Crystal & Symmetry & Functional & Electron mass (along c) [m_e] \\
\hline
BaMnAsF & P4/nmm & ML-r²SCAN & 8 \\
Rb$_{4}$Ce$_{3}$ScS$_{8}$ & R$\bar{3}$m & ML-r²SCAN+rVV10 & 0.9 \\
K$_{7}$Nb$_{7}$HI$_{22}$Cl$_{21}$ & Pc & ML-r²SCAN+rVV10 & 4 \\
Sr$_{2}$Pb(OH)$_{6}$ & R$\bar{3}$ & ML-r²SCAN+rVV10 & 1.1 \\